Surrogate-model predictions

{"compound": "anatase TiO2", "space_group": "I41/amd", "system": "As on O's site next to F on O's site", "method": "ML-HSE06", "remark": "shallow levels aren't counted", "(4+/3+) level relative to the valence band maximum [eV]": 2.29}
{"compound": "α-Al2O3", "space_group": "R-3c", "system": "Fe on Al's site next to S on O's site", "method": "ML-estimated HSE06", "remark": "shallow levels aren't counted", "(5+/3+) level relative to the valence band maximum [eV]": 0.28}
{"compound": "alpha-quartz SiO2", "space_group": "P3221", "system": "interstitial C next to interstitial F", "method": "surrogate HSE06", "remark": "shallow levels aren't counted", "(0/-) level relative to the valence band maximum [eV]": 4.89}
{"compound": "zinc-blende boron nitride", "system": "Sr_{B}-N_{i} complex", "method": "ML-predicted HSE06", "remark": "shallow levels aren't counted", "(-/2-) level relative to the valence band maximum [eV]": 4.21}
{"compound": "diamond (carbon)", "system": "N_{C}-Cu_{i} complex", "method": "surrogate HSE06", "remark": "shallow levels aren't counted", "(+/0) level relative to the valence band maximum [eV]": 1.8}
{"compound": "2H-tungsten(IV) sulfide", "system": "Ag_{W}-v_{S} complex", "method": "estimated HSE06", "remark": "shallow levels aren't counted", "(-/2-) level relative to the valence band maximum [eV]": 1.06}
{"compound": "zinc-blende gallium(III) antimonide", "system": "In_{Ga}-O_{Sb} complex", "method": "ML-predicted HSE06", "remark": "shallow levels aren't counted", "(0/-) level relative to the valence band maximum [eV]": 0.35}
{"compound": "cubic gallium monoarsenide", "system": "Zn_{Ga}-F_{i} complex", "method": "estimated HSE06", "remark": "shallow levels aren't counted", "(0/2-) level relative to the valence band maximum [eV]": 0.61}
{"compound": "baddeleyite-type hafnium(IV) oxide", "system": "As_{Hf}-H_{i} complex", "method": "surrogate HSE06", "remark": "shallow levels aren't counted", "(0/2-) level relative to the valence band maximum [eV]": 4.17}
{"compound": "beta-Si3N4", "space_group": "P63/m", "system": "Sb on Si's site next to Sr on Si's site", "method": "estimated HSE06", "remark": "shallow levels aren't counted", "(+/0) level relative to the valence band maximum [eV]": 1.23}
{"compound": "zinc-blende indium monophosphide", "space_group": "F-43m", "system": "v_{In}-Cu_{i} complex", "method": "ML-predicted HSE06", "remark": "shallow levels aren't counted", "(+/0) level relative to the valence band maximum [eV]": 0.21}
{"compound": "ceria (ceric oxide)", "space_group": "Fm-3m", "system": "C_{Ce}-Sc_{Ce} complex", "method": "ML-HSE06", "remark": "shallow levels aren't counted", "(3+/2+) level relative to the valence band maximum [eV]": 0.66}